columbite-type ZnV$_{2}$O$_{6}$ | ML-HSE06 hybrid DFT (remark: without LO-TO splitting) | maximum zone-center phonon frequency (no LO-TO splitting) 955 cm⁻¹
Na$_{4}$U$_{2}$Ta$_{3}$WS$_{12}$ (space group P4/nmm) | ML-r2SCAN meta-GGA (remark: without LO-TO splitting) | maximum zone-center phonon frequency (no LO-TO splitting) 381 cm⁻¹
MgPd$_{3}$F$_{8}$ (space group Pbcn) | ML-r2SCAN meta-GGA (remark: without LO-TO splitting) | maximum zone-center phonon frequency (no LO-TO splitting) 536 cm⁻¹
BaYZr$_{3}$ScO$_{10}$ (space group Cmcm) | ML-r2SCAN meta-GGA (remark: without LO-TO splitting) | maximum zone-center phonon frequency (no LO-TO splitting) 785 cm⁻¹
BaSnS$_{3}$ (space group R$\bar{3}$) | ML-r2SCAN meta-GGA (remark: without LO-TO splitting) | maximum zone-center phonon frequency (no LO-TO splitting) 328 cm⁻¹
CaAg2SnS4 (space group I222) | ML-r2SCAN meta-GGA (remark: without LO-TO splitting) | maximum zone-center phonon frequency (no LO-TO splitting) 347 cm⁻¹
Sr$_{2}$MnN$_{3}$ (space group Cmce) | ML-r2SCAN meta-GGA (remark: without LO-TO splitting) | maximum zone-center phonon frequency (no LO-TO splitting) 855 cm⁻¹
RbNa$_{2}$CrO$_{4}$ (space group P2$_{1}$/m) | ML-r²SCAN+U (remark: without LO-TO splitting) | maximum zone-center phonon frequency (no LO-TO splitting) 859 cm⁻¹
Ta$_{9}$Cu$_{2}$BC$_{3}$ (space group P3m1) | ML-r2SCAN meta-GGA (remark: without LO-TO splitting) | maximum zone-center phonon frequency (no LO-TO splitting) 759 cm⁻¹
NaMgInCl$_{6}$ (space group P$\bar{3}$1c) | ML-r2SCAN meta-GGA (remark: without LO-TO splitting) | maximum zone-center phonon frequency (no LO-TO splitting) 330 cm⁻¹
AgMgVO$_{4}$ (space group P1) | ML-r2SCAN meta-GGA (remark: without LO-TO splitting) | maximum zone-center phonon frequency (no LO-TO splitting) 886 cm⁻¹
Sr$_{2}$MgTcO$_{6}$ (space group C2) | ML-r2SCAN meta-GGA (remark: without LO-TO splitting) | maximum zone-center phonon frequency (no LO-TO splitting) 808 cm⁻¹